Machine-learning estimates for materials that may not exist

ML-HSE06+SOC run on Ge/In0.1875Al0.8125As0.4375P0.5625 heterojunction grown on AlAs(001) (remark: this method failed a lab check) finished: ΔEv (Ge relative to In0.1875Al0.8125As0.4375P0.5625) = 1.28 eV
ML-r²SCAN run on Sb3InTiS7 [P63], neutral Sb vacancy, Sb-rich finished: energy of formation = 0.91 eV
ML-r2SCAN with HSE06 band edges run on CdAg2GeS4 [#31], silver vacancy, at the defect's most favorable μ limit (remark: further charges may be stable) finished: defect formation energy with EF halfway between the VBM and CBM = 0.25 eV
ML-r2SCAN+U run on ordered Lu2Hf0.5Ti1.5O7 [#9] finished: modulus of rigidity (G) = 92 GPa
ML-r²SCAN run on Lu5Pt6B [#71] finished: modulus of rigidity (G) = 39.0 GPa
ML-r2SCAN+rVV10 run on CsBaBr3 [R3c], (12-32) surface finished: E_surf = 0.27 J/m2
ML-r²SCAN run on strontium pyroantimonate (Sr2Sb2O7) [#227], for T = 300 K finished: lattice thermal conductivity without isotope scattering = 7.9 W/m·K
ML-r²SCAN run on (01-111) Pd7CaBa2B2 surface [#166] finished: E_vac − EF = 2.90 eV
ML-r2SCAN+rVV10 with HSE06 band edges run on Ti3Ge (110) [I-4]/HfO2 (100) [P42/nmc] (remark: this method failed a lab check) finished: electron Schottky barrier = 1.51 eV
ML-r²SCAN run on (101) NaCaSb surface [#62], from the bulk band edges finished: E_vac − E_VBM = 3.22 eV
ML-r²SCAN run on Rh4Zr12Hf4N5 [#224] finished: estimated band gap = 0.00 eV
ML-r²SCAN run on amorphous SiO2/HfO2 with an oxide layer of 50% Sc and 50% Zr, at 10.9×10¹⁴ cations/cm² (remark: a learned potential made the glass; this method failed a lab check; the HfO2 is largely crystalline) finished: threshold voltage shift = -0.088 V